Calculated results with some random noise added

The Se–vacancy pair moving on the S sublattice in zinc-blende ZnS (q = 0) was studied in approximate DFT (r2SCAN) (remark: The r2SCAN search in 64 sites also met a path whose top is at only about 2.9 eV; The lowest form's or the saddle's largest moves, in the smaller cell and then in HSE06, add up to over 0.8 Å, so HSE06's value is less sure), where its migration barrier for 3D percolation equals 3.16 eV.
Within approximate DFT (r2SCAN), the Cl–vacancy pair moving on the Te sublattice in zinc-blende ZnTe (q = +1) is found to have a migration barrier for 3D percolation of 1.63 eV.
Within approximate hybrid DFT (HSE06), W migration by the interstitial mechanism in ZrO2 in P21/c (monoclinic, charge +2) is found to have a migration barrier height along [1 0 1] of 3.37 eV.
The Cu–vacancy pair moving on the Ti sublattice in hcp titanium was studied in approximate DFT (r2SCAN), where its E_mig within the (0 0 1) plane equals 0.68 eV.
Sbᵢ diffusion in rutile germanium oxide (q = +3) was studied in approximate hybrid DFT (HSE06), where its migration barrier for 3D percolation equals 2.92 eV.
Within approximate DFT (r2SCAN), Bᵢ diffusion in bcc niobium metal is found to have a migration barrier for 3D percolation of 1.45 eV.
Inᵢ diffusion in rhombohedral lanthanum aluminum oxide (q = +1) was studied in approximate DFT (r2SCAN) (remark: r2SCAN's barrier changed by -0.31 eV from the smaller supercell to the larger, so it may not be converged in the cell's size), where its E_mig within the (0 0 1) plane equals 1.03 eV.
Within approximate hybrid DFT (HSE06), La migration by the vacancy mechanism in TiO2 in I41/amd (anatase, on Ti's site, paired with a vacancy of Ti, charge -5) is found to have a migration barrier height along [1 0 0] of 2.13 eV.
Mgᵢ diffusion in zinc-blende indium(III) phosphide (q = +2) was studied in approximate hybrid DFT (HSE06), where its migration barrier for 3D percolation equals 1.03 eV.
Crᵢ diffusion in bixbyite indium sesquioxide (q = +3, unpaired electrons: 3) was studied in approximate DFT (r2SCAN) (remark: r2SCAN's barrier changed by -0.30 eV from the smaller supercell to the larger, so it may not be converged in the cell's size), where its migration barrier for 3D percolation equals 1.35 eV.
Within approximate DFT (r2SCAN), Inᵢ diffusion in rhombohedral yttrium oxide fluoride (q = +1) is found to have an E_mig within the (0 0 1) plane of 0.99 eV.
O migration by the interstitial mechanism in SiC in P63mc (4H, charge 0) was studied in approximate hybrid DFT (HSE06), where its E_mig within the (0 0 1) plane equals 3.09 eV.
Agᵢ diffusion in rock-salt magnesia (q = +1) was studied in approximate hybrid DFT (HSE06), where its migration barrier for 3D percolation equals 0.07 eV.
Ti migration by the vacancy mechanism in Mo in Im-3m (bcc, on Mo's site, paired with a vacancy of Mo) was studied in approximate DFT (r2SCAN), where its migration barrier for 3D percolation equals 1.67 eV.
Mnᵢ diffusion in β-gallia (q = +2, unpaired electrons: 5) was studied in approximate DFT (r2SCAN), where its migration barrier height along [0 1 0] equals 1.28 eV.
Within approximate DFT (r2SCAN), Clᵢ diffusion in θ-aluminium oxide (q = +1) is found to have a migration barrier height along [0 1 0] of 0.08 eV.
Within approximate DFT (r2SCAN), Cᵢ diffusion in bcc tantalum metal is found to have a migration barrier for 3D percolation of 1.46 eV.
Within approximate DFT (r2SCAN), Oᵢ diffusion in fcc elemental silver is found to have a migration barrier for 3D percolation of 0.17 eV.
Within approximate DFT (r2SCAN), Hᵢ diffusion in hcp cobalt metal is found to have a migration barrier for 3D percolation of 0.61 eV.
The Cl–vacancy pair moving on the Te sublattice in zinc-blende cadmium(II) telluride (q = +3) was studied in approximate DFT (r2SCAN) (remark: The guest and the vacancy have formal charges of one sign, so they may repel, and be kept together only by the definition; The lowest form's or the saddle's largest moves, in the smaller cell and then in HSE06, add up to over 0.8 Å, so HSE06's value is less sure), where its migration barrier for 3D percolation equals 1.16 eV.
Within approximate DFT (r2SCAN), Laᵢ diffusion in fluorite-type calcium difluoride (q = +3) is found to have a migration barrier for 3D percolation of 3.34 eV.
Ge migration by the interstitial mechanism in YF3 in Pnma (orthorhombic, charge 0) was studied in approximate DFT (r2SCAN), where its migration barrier height along [0 1 0] equals 0.26 eV.
Within approximate DFT (r2SCAN), Nᵢ diffusion in rock-salt titanium monocarbide is found to have a migration barrier for 3D percolation of 2.82 eV.
Within approximate DFT (r2SCAN), Zr migration by the interstitial mechanism in InGaAs2 in P-4m2 (ordered zinc-blende, charge +2) is found to have an E_mig within the (0 0 1) plane of 1.39 eV.